Estimates only: a machine-learned model predicted what each named method would give, and no value below is a calculation or measurement. Some random noise has been added.

The estimated r2SCAN+rVV10 prediction for the interfacial work of separation (both surfaces relaxed, impurity retained by the one that binds it more strongly) of Au(111) on BeO(11-20) (wurtzite structure) with 3.9 atoms of S per square nanometre where the two meet (remark: this method failed a lab check: a work of adhesion's change between two substrates) is 0.46 J/m2.
Question: For an overlayer of TiAl(101) on anti-CdI2-type Ta2C(01-12) with an amount of Cl equivalent to 0.44 ML at the buried interface (remark: this method has passed no lab check, and failed one on pairs that react), what is the relaxed work of separation (impurity left on the energetically preferred surface) in estimated r2SCAN+rVV10? Answer: 1.0 J/m².
Note on an interface holding C at a coverage of 1/4 ML between Rh(001) and orthorhombic perovskite-type CaTiO3(100) (remark: not checked against measurements): relaxed separation energy per unit area with estimated r2SCAN is 0.39 J/m².
The estimated r2SCAN value of the relaxed work of separation for a film of Os(0001) on Nb2O5(110) (B-type pentoxide structure) with Cl at a dose of 8.2e14 cm^-2 at the interface (remark: not checked against measurements) is 0.28 J/m2.
If you need the separation energy per unit area (after relaxation, impurity kept on the side that minimizes the energy) for CuAu(101) on rhombohedral perovskite-type LaAlO3(10-10) with a sheet density of 2.9e14 Cr atoms per cm² where the two meet (remark: this method failed a lab check: a work of adhesion's change between two substrates), estimated r2SCAN+rVV10 gives about 1.16 J/m2.
Note that the estimated r2SCAN+rVV10 relaxed separation work for the Ag(001)/C49-type TiSi2(111) junction incorporating 2.9 atoms of S per square nanometre (remark: this method has passed no lab check, and failed one on pairs that react) is 1.35 J/m2.
Within estimated r2SCAN+rVV10, the work of separation after relaxation for Sb(0001) deposited over S at a dose of 6.7e14 cm^-2 on B-ended aluminium diboride-type ScB2(11-21) (remark: this method has passed no lab check, and failed one on pairs that react) comes to about 0.35 J/m2.
Using estimated r2SCAN+rVV10, we find that the work of separation after relaxation for the Cu(111)/B-ended HfB2(0001) (aluminium diboride structure) boundary decorated with a sheet density of 6.5e14 H atoms per cm² (remark: this method has passed no lab check, and failed one on pairs that react) is 2.45 J/m².
Density functional theory with estimated r2SCAN+rVV10 puts the relaxed separation energy per unit area for Nb2O5(111) (B-type pentoxide structure) coated with W(110), with an amount of F equivalent to 0.57 ML at the boundary (remark: this method failed a lab check: a work of adhesion's change between two substrates) at 0.9 J/m2.
Note that the estimated r2SCAN+rVV10 relaxed separation work for TiSi-ended Mn5Si3-type Ti5Si3(10-11) coated with Cr(110), with 3.3 Cl atoms per square nanometre at the boundary (remark: this method has passed no lab check, and failed one on pairs that react) is about 2.3 J/m2.
Modelling Pd(111) on IrO2(110) (rutile structure) with Cl at an areal density of 10.0 nm^-2 between them (remark: this method has passed no lab check, and failed one on pairs that react) with estimated r2SCAN+rVV10, one finds that the work of separation (relaxed, with the impurity staying on whichever surface gives the lower energy) is about 1.42 J/m².
System: CuAu(101) deposited over Mg at 12.9 atoms per nm² on YOF(0001) (rhombohedral oxyfluoride structure) (remark: not checked against measurements); functional: estimated r2SCAN; work of separation (relaxed, with the impurity staying on whichever surface gives the lower energy): 0.4 J/m².
The estimated r2SCAN data give the work of adhesion (energy per area to part the interface into relaxed surfaces, leaving the impurity where the energy is lower) for a layer of K(110) on a substrate of rock salt-type TiC(110) with 4.2 atoms/nm² of O sandwiched between them (remark: not checked against measurements) as 1.4 J/m2.
Within estimated r2SCAN+rVV10, the interfacial work of separation for a film of Sn(100) on Ga-ended 211 MAX-type Ti2GaC(0001) with 10.3 S atoms per square nanometre at the interface (remark: this method has passed no lab check, and failed one on pairs that react) comes to 1.03 J/m2.
